Within ML-r²SCAN, an ErBi contact to GaN(10-10) is found to have an interfacial energy per unit area (γ_int) of 0.26 J/m^2.